{"formula": "Ni-Rh-Cd compound NiRh2Cd", "sg": "P4/mmm", "case": "(001) slab", "xc": "ML-r²SCAN", "WF [eV]": 3.93}
{"formula": "NaCu3Te2 (sodium copper telluride)", "sg": "R-3m", "xc": "ML-HSE06", "estimated bandgap energy [eV]": 1.11}
{"formula": "CaO(100) (Fm-3m)/Ba3P2O8(0001) (R-3m) heterojunction", "xc": "ML-r²SCAN+rVV10 with HSE06 band edges", "Ev(film) - Ev(substrate) [eV]": 1.31}
{"formula": "V9Ge", "sg": "C2/m", "xc": "ML-r²SCAN", "estimated bandgap energy [eV]": 0.00}
{"formula": "Y12Co6Ge (yttrium cobalt germanide)", "sg": "Im-3", "xc": "ML-r²SCAN", "heat of formation [eV/atom]": -0.17}
{"formula": "Cu(001) on LiF(110) (rock salt structure)", "xc": "ML-r²SCAN+rVV10 with HSE06 band edges", "n-SBH [eV]": 5.94}
{"formula": "Zn8Cd7HgSe8S8", "sg": "P1", "xc": "ML-r²SCAN+rVV10", "estimated bandgap energy [eV]": 1.38}
{"formula": "V12Si (vanadium silicide)", "sg": "Im-3", "case": "(301) slab", "xc": "ML-r²SCAN", "γ_surf [J/m2]": 2.75}